Surrogate-model predictions

| Formula | Theory | Remark | Work of separation [J/m²] |
|---|---|---|---|
| film of cubic ZrB₁₂(100) on hexagonal AlN(112̄0) | ML-r²SCAN+rVV10 | this method failed a lab check: work of separation | 3.56 |
| film of cubic Fe₄N(100) on 413 MAX phase AlTi₄N₃(0001) | ML-r²SCAN+rVV10 | - | 5.07 |
| film of orthorhombic HfSi₂(010) on face-centered cubic Ag(110) | ML-r²SCAN+rVV10 | - | 2.12 |
| film of hexagonal Co(0001) on Td-WTe₂(001) | ML-r²SCAN+rVV10 | - | 1.14 |
| film of cubic LaTe(100) on cubic PbSe(110) | ML-r²SCAN+rVV10 | this method failed a lab check: work of separation | 0.9 |
| Cmcm YSi(010) on P6/mmm YSi2(10-11) | ML-r²SCAN+rVV10 | - | 1.82 |
| P-62m Pt2Ge(10-10) on P213 PdGa(100) | ML-r²SCAN+rVV10 | - | 2.83 |
| Pb(001)/Ru-terminated RuSi(111) | ML-r²SCAN+rVV10 | this method has passed no lab check, and failed one on pairs that react | 2.01 |
| film of fcc Rh(110) on rhombohedral AgScO₂(0001) | ML-r²SCAN+rVV10 | this method failed a lab check: work of separation | 2.32 |
| film of cubic LaSe(100) on orthorhombic CaNb₂O₄(100) | ML-r²SCAN+rVV10 | this method failed a lab check: work of separation | 0.94 |
| Bi(0001)/corundum-structured In₂O₃(011̄2) | ML-r²SCAN+rVV10 | this method failed a lab check: a work of adhesion's change between two substrates | 0.59 |
| film of α-Th(111) on CaCu5-type YCo₅(112̄1) | ML-r²SCAN+rVV10 | - | 3.57 |
| film of fcc Cu(110) on tetragonal TaAs(001) | ML-r²SCAN+rVV10 | - | 3.94 |
| film of cubic Ir(100) on tetragonal Zr₂Ni(211) | ML-r²SCAN+rVV10 | - | 6.12 |
| film of hexagonal MoTe₂(0001) on monoclinic ZnSiO₃(100) | ML-r²SCAN+rVV10 | - | 0.49 |
| film of tetragonal CoSn₂(101) on tetragonal SrMoO₄(101) | ML-r²SCAN+rVV10 | this method failed a lab check: work of separation | 0.43 |